{"formula": "BiAlxSc1−xO3 (x = 0.5)/KxNa1−xNbO3 (x = 0.5) heterojunction, (001) orientation, at the in-plane lattice constant of AgTaO3", "xc": "an ML model of a dielectric-dependent hybrid + SOC", "remark": "this method failed a lab check", "valence band offset of BiAl0.5Sc0.5O3 with respect to K0.5Na0.5NbO3 [eV]": 0.64}
{"formula": "β-(AlxIn1−x)2O3 (x = 0.75)/β-(AlxGa1−x)2O3 (x = 0.75) heterojunction, (001) orientation, at the in-plane lattice constant of β-Ga2O3", "xc": "an ML model of a dielectric-dependent hybrid + SOC", "remark": "this method failed a lab check", "valence band offset of β-Al1.5In0.5O3 with respect to β-Al1.5Ga0.5O3 [eV]": 0.03}
{"formula": "K0.5Na0.5SbO3/CaTiO3 on BiScO3(001)", "xc": "an ML model of a dielectric-dependent hybrid + SOC", "remark": "this method failed a lab check", "valence band offset of K0.5Na0.5SbO3 with respect to CaTiO3 [eV]": -0.59}
{"formula": "AgNbO3/PbTiO3 on LaInO3(001)", "xc": "an ML model of a dielectric-dependent hybrid + SOC", "remark": "this method failed a lab check", "valence band offset of AgNbO3 with respect to PbTiO3 [eV]": -0.23}